Surrogate-model predictions

1. monoclinic HfO2, Co atom at an interstitial site next to an extra, interstitial Fe atom: ML-predicted HSE06 fixed-charge binding energy for Co_i(+2) + Fe_i(+1) → Co_i–Fe_i(+3) -0.21 eV
2. α-quartz SiO2 (P3221), Cu_i-K_i complex: ML-estimated HSE06 binding energy of the +2 complex -0.91 eV
3. α-Al2O3, nearest-neighbour pair of a single Nb atom replacing Al and a vacant O site: ML-estimated HSE06 binding energy (attraction positive) for Nb_Al(+1) + v_O(+1) → Nb_Al–v_O(+2) 0.94 eV